Task: estimate the ML-HSE06 with spin–orbit coupling result for the interface of HgMgSe (Hg content 56.25%) with ZnTe on a (110) InP substrate (remark: this method failed a lab check).
Answer: valence band offset E_v(Hg₀.₅₆₂₅Mg₀.₄₃₇₅Se) − E_v(ZnTe) -0.8 eV